# Neural-network predictions for possibly hypothetical materials (not calculations)

When the TiSe2/monolayer MoSe2 junction is calculated with ML-r2SCAN+rVV10 with HSE06 band edges (remark: this method failed a lab check), the n-SBH is 1.54 eV.
We ran ML-r2SCAN+rVV10 with HSE06 band edges on the NiSi2(110)/monolayer GeSe junction (remark: this method failed a lab check) and found that its n-SBH is 1.09 eV.